## Ga₂Al₄Ti₃O₁₅ (space group No. 15)
ML-r²SCAN results
electronic permittivity by r2SCAN: 4.2